LaMgZn2Ga in Imm2 was studied in ML-r2SCAN, where its reflectance (650 nm) equals 57 %.
Within ML-r2SCAN, Co6Fe18Al19Hf5Tm3 in #123 is found to have a reflectance (650 nm) of 53 %.
Nb5GaHf2 in Cm was studied in ML-r2SCAN, where its reflectance (650 nm) equals 62 %.
cobalt indium phosphide (Co3In3P4) in #189 was studied in ML-r2SCAN+rVV10, where its reflectance (650 nm) equals 52 %.